Machine-learning estimates, not calculations

estimated HSE06 run on α-Al2O3, Mg on the Al sublattice and Li substituting for Al side by side finished: pair binding energy for a Fermi level at the conduction band's bottom = -0.99 eV